Compound, Space group, Case, Functional, Result
MnCo10Ga9 intermetallic, No. 87, -, ML-r2SCAN, 450 nm reflectance 44.5 %
Ga2BaSe3S, No. 40, (010) face, ML-r²SCAN+rVV10, mean of the two principal surface stresses (tension positive) 0.09 N/m